Estimates for ideal, clean interfaces

{"compound": "Fm-3m Na2O (110)/R-3m NaInSe2 (10-14) stack", "method": "ML-r2SCAN+rVV10", "work of separation [J/m²]": 0.82}
{"compound": "Fd-3m LuIr2 (110)/P-3m1 TiSe2 (0001) stack", "method": "ML-r2SCAN+rVV10", "work of separation [J/m²]": 1.73}
{"compound": "I4/mmm TiAl3 (001)/P63/mcm Ti5Si3 (0001) stack", "method": "ML-r2SCAN+rVV10", "work of separation [J/m²]": 3.34}
{"compound": "Pm-3m HoTl (111)/Pm-3m YMg (110) stack", "method": "ML-r2SCAN+rVV10", "work of separation [J/m²]": 1.87}
{"compound": "P63/mmc Cr2AlC(10-10) on F-43m InAs(110)", "method": "ML-r2SCAN+rVV10", "remark": "this method failed a lab check: work of separation", "work of separation [J/m²]": 1.2}
{"compound": "Li2O (110) (antifluorite type) with an AgMg (110) overlayer", "method": "ML-r2SCAN+rVV10", "remark": "this method failed a lab check: a work of adhesion's change between two substrates", "work of separation [J/m²]": 1.15}
{"compound": "Pnma LaGaO3 (001)/P21/c Sr2B2O5 (001) stack", "method": "ML-r2SCAN+rVV10", "work of separation [J/m²]": 1.29}
{"compound": "BeAl2O4 (101) (olivine type) with a CuPd (110) overlayer", "method": "ML-r2SCAN+rVV10", "remark": "this method failed a lab check: a work of adhesion's change between two substrates", "work of separation [J/m²]": 1.26}